Estimated by a model fitted to DFT

α-Al2O3 (R-3c), nearest-neighbor pair of a potassium interstitial and a missing oxygen atom
functional: ML-predicted HSE06
binding energy (positive if they attract) (v_O(0) + K_i(+1) → v_O–K_i(+1)): 0.97 eV

β-Ga2O3, nearest-neighbor pair of a missing Ga atom and C at a Ga site
functional: ML-estimated HSE06
binding energy at E_F = the conduction band's bottom: 2.02 eV

rutile GeO2 (P42/mnm), first-neighbour pair formed by the Fe-on-Ge substitution and a vacancy on the O sublattice
functional: ML-estimated HSE06
binding energy for Fe_Ge(-1) + v_O(+1) → Fe_Ge–v_O(0): 1.1 eV

SiGe, ordered as zinc blende (the real alloy is random), Ge vacancy and Se occupying one Ge site on neighbouring sites
functional: surrogate HSE06
binding energy (positive if they attract) (Fermi level at the valence band's top): 0.68 eV

wurtzite GaN, nearest-neighbour configuration of one Sr atom in place of a host Ga atom and the Al_Ga substitutional defect
functional: estimated HSE06
binding energy for Al_Ga(0) + Sr_Ga(0) → Al_Ga–Sr_Ga(0): 0.13 eV

4H-SiC, Sc replacing a Si atom beside O replacing a C atom
functional: ML-predicted HSE06
binding energy with pair and constituents neutral: 3.86 eV

polar orthorhombic HfO2, Br on O's site next to C on O's site
functional: ML-estimated HSE06
binding energy for Br_O(+1) + C_O(-2) → Br_O–C_O(-1): 0.76 eV

2H-MoS2, Zr substituting for Mo and Ga on the Mo sublattice side by side
functional: ML-estimated HSE06
binding energy at E_F = the valence band's top: 0.58 eV